Machine-learning estimates, not calculations

anatase TiO2, Al atom at an interstitial site [+1] by ML-predicted HSE06 → migration enthalpy 1.14 eV
silicon, Sb-on-Si substitution directly beside Pd substituting for Si by ML-HSE06 (remark: shallow levels aren't counted) → thermodynamic 0/-1 level above the valence band 1.01 eV
4H-SiC in P63mc, complex of one Cl atom in place of a host C atom and Cl substituting for C at nearest-neighbour separation by estimated HSE06 (remark: shallow levels aren't counted) → thermodynamic charge transition level (+6/+4) from the valence band 0.6 eV
monoclinic HfO2, N_O-Cr_i pair by surrogate HSE06 → binding energy of the neutral pair 2.84 eV
corundum (Al2O3), interstitial vanadium neighboring interstitial H by ML-estimated HSE06 → binding energy (positive if they attract) (H_i(+1) + vanadium_i(+1) → H_i–vanadium_i(+2)) 0.26 eV
B4 ZnO, Cu_Zn-Se_O pair by surrogate HSE06 (remark: shallow levels aren't counted) → E(+3/+2) − E_VBM 0.03 eV
rutile GeO2, Ag at a site normally held by Ge and an interstitial Na atom on neighbouring sites by ML-HSE06 (remark: shallow levels aren't counted) → transition level above valence band (+2/+1) 0 eV
tetragonal SrTiO3, Mn_Sr-H_i pair by ML-predicted HSE06 → complex binding energy, Mn_Sr(+1) + H_i(+1) → Mn_Sr–H_i(+2) 0.45 eV